Approximate values: calculated results with some random noise added.

With the approximate r2SCAN (VASP, relaxed) functional, the electron SBH shift for sample 4 of Si$_{0.5}$Ge$_{0.5}$ contacted by amorphous Ti$_{0.33}$(Si,Ge)0.67 with the Si atom at site 1 of plane 5 (adjacent to 1 Ge and 3 Si) replaced by B works out to 1.05 eV.
According to approximate HSE06 with spin–orbit coupling, the electron SBH shift for B for Si in plane 4 (site 2, with 4 Si as neighbours) at a contact of amorphous Ti0.50Si0.50 on Si, sample 10 equals about 0.88 eV.
If approximate HSE06 with spin–orbit coupling is used for Sb replacing Si at site 1, coordinated by 4 Ti and 3 Ge, in the amorphous layer of an a-Ti$_{0.62}$(Si,Ge)0.38/Si$_{0.5}$Ge$_{0.5}$ contact (sample 3), the resulting electron SBH shift is about 0.06 eV.
For reference, the approximate r2SCAN (VASP, relaxed, force limit: 0.01, spin orbit: False) electron SBH shift for Sn for Si in the film (site 1, with 4 Si as neighbours) at a contact of amorphous Ti0.33Si0.67 on Si, sample 3 is 0.2 eV.
